ML estimates for real and hypothetical materials (not first-principles results).

The (301) face of monoclinic Zn2GeSiBN5 [C2, #5] was studied in ML-r2SCAN, where its ionization potential equals 5.5 eV.
The (11-21) face of hexagonal ThNiSc [P-62m, #189] was studied in ML-r2SCAN, where its surface energy equals 1.3 J/m².
Within ML-r2SCAN+rVV10, monoclinic AlAsSe4 [P2/m, #10] is found to have a bulk modulus of 38 GPa.
monoclinic K2Cu3F8 [C2/m, #12] was studied in ML-r2SCAN, where its mean electron mass equals 27 electron masses.